Predictions of a model fitted to DFT for possibly hypothetical materials (not first-principles results)

When Au6 Ca12 Ge1 (space group P4/mmm) is calculated with ML-r²SCAN, the bulk modulus K is 37.9 GPa.
We ran ML-RPBE on a (10-13)-oriented Ge2 Sb2 Se3 Te2 surface (space group P3m1) and found that its carbon adsorption energy calculated with the RPBE functional is 4.37 eV.
When a neutral vacancy on the nickel sublattice (VNi) in Ga1 Hf2 Ni2 Sb1 (space group I-42d) (Ni-rich) is calculated with ML-r²SCAN, the formation enthalpy is 2.27 eV.
When U10Fe3Cu2Ag5 (space group Cmc21) is calculated with ML-r²SCAN, the bulk modulus K is 92 GPa.
When Bi2 O6 Sr3 (space group P-1) is calculated with ML-r²SCAN (remark: without LO-TO splitting), the maximum zone-center phonon frequency (no LO-TO splitting) is 628 cm^-1.
We ran ML-r2SCAN+rVV10 on a-Si₀.₆₁Ge₀.₃₉O₁.₆₈₇N₀.₂₀₉ (remark: a learned potential made the glass) and found that its mass density (ρ) is 2.94 g/cm3.
When the interface between crystalline Ta₃Cr and amorphous HfO₂, with 2 interfacial O atoms per nm² is calculated with ML-r²SCAN (remark: a learned potential made the glass; this method failed a lab check), the effective metal work function is 3.84 eV.
We ran ML-r²SCAN on ScRh2Ge9 (space group I41/amd) and found that its estimated E_gap is 0.00 eV.